Predictions of a model fitted to DFT (not calculations)

Compound, Space group, Case, Method, Remark, Result
ordered ZnSnAs1.5P0.5, C2, -, ML-r2SCAN+rVV10, -, E_f -0.25 eV/atom
CaTa3Te6, P6_3/mcm, -, ML-r²SCAN, -, predicted band gap 0.00 eV
SiP2O7, P63/m, Zn on Si's site, ML-r2SCAN with HSE06 band edges, further charges may be stable, (−/0) charge transition level above the VBM 1.94 eV
BaBi2S4(130) slab, Cmcm, from the bulk band edges, ML-HSE, -, valence band maximum below the vacuum level 4.94 eV